Estimates, from a fitted model

# ML-estimated thermal conductivity [W/(m K)]; ML-estimated fusion temperature [K]; ML-estimated Debye temperature θ_D [K]; ML-estimated bulk modulus [GPa]; ML-estimated ΔH_f [eV per atom]
Cu0.88Ag0.094Cs0.006InTe2: 2.5, 1000, 190, 40.8, -0.33
Ba2ZnNiS4: 1.1, 1500, 270, 49.5, -1.55
ZnSnP1.9As0.1: 5.7, 1200, 360, 71, -0.31
Sr4GdB3O10: 1.5, 1800, 410, 91, -3.25
C2/c Nd4Se3Br6: 0.8, 1200, 180, 37.2, -2.22
LaHoCoO4: 2.4, 2100, 390, 138, -3.09
NaY0.8Lu0.2F4: 3.8, 1200, 390, 75, -4.01
K3NbSe4: 0.9, 1100, 160, 17.1, -1.25
In2Bi2Te3Se3: 0.53, 910, 160, 36.0, -0.37
Fm-3m Cd0.97Y0.03O: 5.6, 1600, 350, 146, -1.41
Mg2ZnPt3F18: 2.4, 880, 300, 36.6, -2.19
CdGe2: 21, 630, 230, 60, 0.08
CaMgGeO4: 3.7, 1900, 530, 97, -2.81
AsCu7Se6: 0.8, 1000, 220, 65, -0.17
Tl9BiS6: 0.42, 760, 120, 24.1, -0.35
Mg2SnSe2Te2: 1.2, 1100, 190, 30.0, -0.83
SrMgC2O6: 3.1, 1300, 490, 83, -2.43
Ba0.72Pb0.28S: 0.9, 1700, 210, 43.4, -1.86
KSmSeS: 2.6, 1700, 250, 41.7, -2.08
F-43m Mn0.11Cd0.89Te: 1.9, 1200, 150, 40.9, -0.50
CsLi2SbS3: 0.75, 900, 200, 19.2, -1.13
KTe5Ag9: 0.21, 1100, 140, 43.8, -0.23
RbY0.98Fe0.02F4: 2.2, 1200, 310, 49.0, -3.93
Ca4.72Nd0.28P3O12F: 2.0, 1900, 540, 97, -3.36